I4/mcm Zr2Si(101) on P42/mnm MgTa2O6(100)
functional: ML-r2SCAN+rVV10 with HSE06 band edges
remark: this method failed a lab check
electron injection barrier: 0.47 eV

MgSb2O6 (001) (P4_2/mnm) with an Au (111) (Fm-3m) overlayer
functional: ML-r2SCAN+rVV10 with HSE06 band edges
remark: this method failed a lab check
electron injection barrier: 1.24 eV

BN (110) (F-43m) with a CuS2 (100) (Pa-3) overlayer
functional: ML-r2SCAN+rVV10 with HSE06 band edges
remark: this method failed a lab check
electron injection barrier: 3.53 eV

ZrSe2 (0001) (P-3m1) with an Y3Ge4 (001) (Cmcm) overlayer
functional: ML-r2SCAN+rVV10 with HSE06 band edges
remark: this method failed a lab check
electron injection barrier: 0.16 eV

Ta3N5 (001) (Cmcm) with a Ni2Si (100) (Pnma) overlayer
functional: ML-r2SCAN+rVV10 with HSE06 band edges
remark: this method failed a lab check
electron injection barrier: 0.43 eV

La4Ti3O12 (10-14) (R-3) with an Ir2P (100) (Fm-3m) overlayer
functional: ML-r2SCAN+rVV10 with HSE06 band edges
remark: this method failed a lab check
electron injection barrier: 1.25 eV

Fm-3m TiN(100) on Fd-3m La2Zr2O7(110)
functional: ML-r2SCAN+rVV10 with HSE06 band edges
remark: this method failed a lab check
electron injection barrier: 1.26 eV

AlSb (100) (F-43m) with a Cr3Si (100) (Pm-3n) overlayer
functional: ML-r2SCAN+rVV10 with HSE06 band edges
remark: this method failed a lab check
electron injection barrier: 1.10 eV

MgS (100) (Fm-3m) with a BaAg2 (011) (Imma) overlayer
functional: ML-r2SCAN+rVV10 with HSE06 band edges
remark: this method failed a lab check
electron injection barrier: 0.83 eV

RbO (011) (Immm) with a Ni2Ge (001) (Pnma) overlayer
functional: ML-r2SCAN+rVV10 with HSE06 band edges
remark: this method failed a lab check
electron injection barrier: 2.68 eV

Pm-3m Ti3InN(100) on Fm-3m Mg2Sn(110)
functional: ML-r2SCAN+rVV10 with HSE06 band edges
remark: this method failed a lab check
electron injection barrier: 0.10 eV

Fm-3m NbN(100) on R-3 ZnTiO3(10-14)
functional: ML-r2SCAN+rVV10 with HSE06 band edges
remark: this method failed a lab check
electron injection barrier: 0.70 eV

CaGe2O5 (10-1) (P-1) with a ZrSiSe (001) (P4/nmm) overlayer
functional: ML-r2SCAN+rVV10 with HSE06 band edges
remark: this method failed a lab check
electron injection barrier: 1.32 eV

SrTiO3 (100) (Pm-3m) with a ZrSi2 (001) (Cmcm) overlayer
functional: ML-r2SCAN+rVV10 with HSE06 band edges
remark: this method failed a lab check
electron injection barrier: 0.26 eV

La2O2S (01-11) (P-3m1) with a Ga (100) (Cmce) overlayer
functional: ML-r2SCAN+rVV10 with HSE06 band edges
remark: this method failed a lab check
electron injection barrier: 1.35 eV

P63/mmc Pt2B(0001) on Fd-3m Si(100), fit 4
functional: ML-r2SCAN+rVV10 with HSE06 band edges
remark: this method failed a lab check
electron injection barrier: 0.72 eV